These calculated values have been blurred a little, so none is exact

- zinc blende CdTe, Te vacancy neighboring Te-site Cl: approximate HSE06 hybrid DFT (remark: the host may rearrange around Cl_Te–v_Te(+1); the host may rearrange around Cl_Te–v_Te(-1)) trap level Et − Ev (+/-) 1.39 eV
- sapphire (Al2O3), O vacancy neighboring Al-site Zn: approximate HSE06 hybrid DFT trap level Et − Ev (+/0) 3.1 eV
- baddeleyite (ZrO2), Zr-site Ti: approximate HSE06 hybrid DFT (remark: the host may rearrange around Ti_Zr(+2)) trap level Et − Ev (2+/+) 0.18 eV
- alpha-quartz SiO2 in P3221, N on O's site next to a vacancy of O: approximate HSE06 hybrid DFT (remark: N_O–v_O(+2) has rearranged away from the named sites; N_O–v_O(+1) has rearranged away from the named sites) trap level Et − Ev (2+/+) 0.45 eV
- wurtzite GaN, Ga vacancy neighboring N-site As: approximate HSE06 hybrid DFT (remark: As_N–v_Ga can rearrange into a lower defect) trap level Et − Ev (-/2-) 2.3 eV
- m-HfO2, Hf-site Nb neighboring O-site C: approximate HSE06 hybrid DFT (remark: C_O–Nb_Hf(+5) may not be converged) trap level Et − Ev (5+/4+) 1.77 eV
- diamond cubic Si, Li interstitial neighboring substitutional Pt: approximate HSE06 hybrid DFT trap level Et − Ev (0/-) 1.07 eV
- ZrSiO4 in I41/amd, F on O's site next to a vacancy of Si: approximate HSE06 hybrid DFT (remark: F_O–v_Si can rearrange into a lower defect) trap level Et − Ev (0/3-) 2.77 eV
- 4H-SiC in P63mc, Sc on Si's site next to Ti on Si's site: approximate HSE06 hybrid DFT trap level Et − Ev (0/-) 0 eV
- hexagonal La2O3 in P-3m1, Ge on La's site next to Zr on La's site: approximate HSE06 hybrid DFT (remark: the host may rearrange around Ge_La–Zr_La(+3)) trap level Et − Ev (3+/2+) 0.33 eV
- CuAu-I ordered In0.5Ga0.5As in P-4m2, tetragonal, In vacancy neighboring In-site Sn, ordered alloy: approximate HSE06 hybrid DFT (remark: Sn_In–v_In can rearrange into a lower defect; at or just beyond a band edge in HSE06) trap level Et − Ev (+/0) -0.55 eV
- Si2N2O in Cmc21, N on O's site next to N on O's site: approximate HSE06 hybrid DFT trap level Et − Ev (+/0) 1.69 eV